Sr2Ni5Ge4 (C2/m, monoclinic) | ML-r2SCAN meta-GGA | second-order elastic constant C66: 29.8 GPa
Li3Cr2SbPdS8 (Pmmn, orthorhombic) | ML-r2SCAN meta-GGA | second-order elastic constant C66: 26.2 GPa